Estimates, from a fitted model

For each compound: ML-estimated melting point [K]; ML-estimated highest zone-centre phonon frequency [cm^-1]; ML-estimated thermal conductivity [W m⁻¹ K⁻¹]
FeI4F6 is 477 540 1.35
LuScO3 is 2445 668 3.33
Ag4HgI6 is 611 156 0.208
Tl3Sb2I9 is 641 150 0.336
InNi5 is 1458 286 32.8
Zn3Rh is 1296 230 41.8
Ag2P is 1054 271 12.8
Y4Al9Ni6 is 1518 370 21.8
MnZnSi2Sn3 is 817 331 13.4
TbSb2 is 1548 171 10.2
Zr0.3Cd0.7O2 is 1546 810 3.32
Li9H4N3 is 838 1557 4.39
TeBr4 [P31c] is 443 225 0.52
AgB is 1365 964 48.2